Read every value below as a machine-learned estimate of what the stated method would give, not as a calculation or measurement. Some random noise has been added.

Estimated HSE06 predicts the neutral-pair binding energy (positive when the pair is more stable than its separate neutral parts) for the nearest-neighbour pair of Ga on the Si sublattice and substitutional S on the O site in SiO2 (P3221) to be about 1.53 eV.
For Rh(001) on MgGa2O4(001) (spinel structure) with an amount of B equivalent to 2/3 ML between them (remark: this method failed a lab check: a work of adhesion's change between two substrates), we find the estimated r2SCAN+rVV10 relaxed work of separation (cost per unit area of detaching the film, with the impurity on the more favourable face) to be about 1.7 J/m2.
Estimated HSE06 | Co substituting for Mg immediately neighbouring interstitial Co in rock-salt MgO | binding energy (drop in energy from two distant neutral defects to one neutral pair) | about 2.61 eV
We report the estimated r2SCAN+rVV10 work of separation for an interface holding a sheet density of 4.7e14 Mn atoms per cm² between Mo(110) and BaO-ended BaTiO3(001) (cubic perovskite structure) (remark: this method failed a lab check: a work of adhesion's change between two substrates) as 2.0 J/m2.
Estimated HSE06 | a single AsPV defect in Ge (Fd-3m) | vacancy-dopant cluster binding energy (amount by which the neutral cluster lies below all its isolated neutral parts) | 3.1 eV
The pair dissociation energy (energy needed to split the neutral pair into isolated neutral defects) obtained with estimated HSE06 for the first-neighbour pair formed by a single Cl atom replacing Sb and a single Pt interstitial in zinc-blende GaSb is 1.0 eV.
Evaluating the segregation energy (final minus initial energy as the dopant leaves the semiconductor interior for the best interface site) for an interstitial Zr atom sitting between the Ca film and the Si(111) surface (remark: an idealized interface) with estimated r2SCAN gives -0.8 eV.
For the relaxed separation work for Pb(001) on MnP-type NiSi(011) with C impurities at 7.1e14 cm⁻² between them (remark: not checked against measurements), the estimated r2SCAN value is about 0.4 J/m².
[estimated HSE06] The neutral complex binding energy for substitutional Ta on the Ti site adjacent to substitutional Ni on the Sr site in SrTiO3 (I4/mcm) is 0.5 eV.
For the Na interstitial held at a monovacancy with four B substituted in its first shell in germanium, the estimated HSE06 trapping energy (energy released when the neutral cluster binds one more neutral interstitial) is 2.8 eV.
For reference, the estimated r2SCAN segregation energy (best interface site versus semiconductor bulk, negative values favour pile-up) for the RhSi/Ge(110) heterointerface hosting a single Ti interstitial (remark: an idealized interface) is about -2.39 eV.
The estimated HSE06 number for the binding energy (drop in energy from two distant neutral defects to one neutral pair) of a pair of adjacent defects in orthorhombic Si2N2O comprising substitutional Se on the O site and Te substituting for O is -0.5 eV.
At the estimated HSE06 level, the binding energy (neutral pair relative to its separate neutral parts, positive if bound) for a defect pair in SiGe with one Zr atom in an interstitial position next to vanadium substituting for Ge is 1.6 eV.
For an extra Cr atom between lattice sites adjacent to H substituting for P in GaP (F-43m), the neutral-pair binding energy (positive when the pair is more stable than its separate neutral parts) at the estimated HSE06 level of theory is 2.5 eV.
The estimated HSE06 prediction for the defect binding energy (pair and separate parts all uncharged, positive means bound) of SiGe, ordered as zinc blende (the real alloy is random) containing an interstitial O atom and substitutional Ca on the Ge site as nearest neighbours is 1.8 eV.
Entry for In(101) deposited over Mn at a coverage of 0.88 ML on B-ended aluminium diboride-type TaB2(0001) (remark: this method has passed no lab check, and failed one on pairs that react): estimated r2SCAN+rVV10 work of separation = 3.3 J/m².
The estimated HSE06 value of the trapping energy (energy released when the neutral cluster binds one more neutral interstitial) for Fe at an interstitial site attached to a vacancy decorated with three C on adjacent substitutional sites in Ge is about 3.6 eV.
For a substitutional C atom at the interface of amorphous Y0.9Hf0.1O1.55 on SiGe3(001) (remark: an idealized interface; a learned potential made the glass), the estimated r2SCAN segregation energy (minimum dopant energy over interface sites minus its energy within the semiconductor) is -0.8 eV.
